Estimates, from a fitted model

For each compound: ML-estimated band gap [electron-volts]; ML-estimated heat of formation [eV per atom]; ML-estimated bulk modulus B [gigapascals]; ML-estimated Debye temperature Θ_D [K]
CuTmTe$_2$O$_8$ = 2.56 -1.74 100 384
Cd0.27Mg0.73Se = 3.29 -1.27 52 229
Sr$_3$ZnY$_4$La$_2$S$_{13}$ = 2.72 -2.32 65 303
LiGaSi$_2$Te$_6$ = 1.16 -0.44 25 179
Li$_2$PS$_{1.5}$O$_{1.5}$ = 4.98 -1.80 38 404
YbAsSe$_{1.2}$S$_{2.8}$ = 1.65 -0.91 33 208
CuFe$_2$LiSe$_4$ = 0.65 -0.54 40 215
NdH2NO5 = 4.64 -1.58 53 343
KNdTe3Cd = 1.78 -1.20 22 151
PbTe$_{0.9996}$Br$_{0.0004}$ = 0.30 -0.37 41 169
rhombohedral Zr$_{0.7}$Ti$_{0.3}$NBr [R-3m, no. 166] = 1.76 -1.79 43 264
Be$_{0.25}$Ni$_{0.75}$O = 3.78 -1.67 200 646
EuCdSiS4 = 2.64 -1.37 46 255
Pr$_{0.99}$Nd$_{0.01}$GdSb$_2$O$_8$ = 3.86 -2.65 140 397
AgAl0.9Ga0.1Te2 = 2.10 -0.42 44 185
BiI$_{0.2}$Br$_{0.8}$ = 0.24 -0.47 20 108